Surrogate-model predictions

cubic YPd$_{3}$(100) covered by cubic V$_{3}$Ge(100) | ML-r2SCAN+rVV10 | separation work 3.86 J m⁻²
trigonal Tm$_{2}$O$_{2}$S(0001) covered by cubic ZnS(111)B | ML-r2SCAN+rVV10 | separation work 0.48 J m⁻²
orthorhombic SiS$_{2}$(010) covered by hexagonal Zr$_{5}$Ge$_{3}$(10-10) | ML-r2SCAN+rVV10 (remark: this method failed a lab check: work of separation) | separation work 1.65 J m⁻²
hexagonal TaSi$_{2}$(10-10) covered by tetragonal TiAl(001) | ML-r2SCAN+rVV10 | separation work 4.37 J m⁻²
rhombohedral CaCN$_{2}$(01-12) covered by C15 ZrW$_{2}$(110) | ML-r2SCAN+rVV10 (remark: this method failed a lab check: work of separation) | separation work 1.62 J m⁻²
P63/mmc Mg(0001) on I4/mmm In(101) | ML-r2SCAN+rVV10 | separation work 1.14 J m⁻²
rhombohedral Fe$_{2}$O$_{3}$(10-11) covered by orthorhombic Ag$_{3}$Sn(021) | ML-r2SCAN+rVV10 (remark: this method failed a lab check: work of separation) | separation work 1.28 J m⁻²
perovskite KMgH$_{3}$(110) covered by antiperovskite Ti$_{3}$InN(100) | ML-r2SCAN+rVV10 (remark: this method failed a lab check: work of separation) | separation work 1.12 J m⁻²